Machine-learning estimates, not calculations

Formula & Method & Remark & Work of separation [J/m²] \\
\hline
TaC (100) grown on Co2MnGa (110) & ML-estimated r²SCAN+rVV10 & - & 2.93 \\
TlSbTe2 (10-14) grown on Rb2CaH4 (001) & ML-estimated r²SCAN+rVV10 & - & 0.33 \\
Mg (0001) on an YF3 (111) substrate & ML-estimated r²SCAN+rVV10 & this method failed a lab check: a work of adhesion's change between two substrates & 0.55 \\
TmIn3 (100) grown on Nb5B6 (010) & ML-estimated r²SCAN+rVV10 & - & 3.92 \\
P-6m2 InSe(0001) on P63mc AlN(0001)A & ML-estimated r²SCAN+rVV10 & - & 0.32 \\
P-62m TaN(10-10) on R-3 Ba2BiSbO6(10-11) & ML-estimated r²SCAN+rVV10 & this method failed a lab check: work of separation & 3.08 \\
cubic CdSe (110) grown on NaBr (100) & ML-estimated r²SCAN+rVV10 & - & 0.3 \\
Mo3Si (110) grown on MgO (100) & ML-estimated r²SCAN+rVV10 & this method failed a lab check: work of separation & 1.3 \\